Formula  Symmetry  Case  Functional  Remark  Result
Sc6UO12  Pbcm  -  ML-DD-RSH-CAM with spin-orbit coupling  -  estimated band gap 5.05 eV
TlInGe4Se6S4  I-4  -  ML-DFT (r2SCAN)  -  electronic permittivity 5.99
bcc Nb (110)/tetragonal K₂MgH₄ (001)  -  -  ML-r²SCAN+rVV10 with HSE06 band edges  this method failed a lab check  electron barrier 1.11 eV
Tm₂AgGe₂Au  #83  (210) surface  ML-DFT (r2SCAN)  -  work function 3.99 eV